Predictions of a model fitted to DFT for known or invented materials.

SiGe (Ge content 90.625%)–Si heterointerface on a (001) GaAs substrate
functional: ML-HSE06 + SOC
remark: this method failed a lab check
electron barrier from the first layer into the second layer: -0.72 eV

Ca3SiO in Imma, Au on Ca's site
functional: ML-HSE06
remark: further charges may be stable
(+1/0) donor level above the valence band: 0.02 eV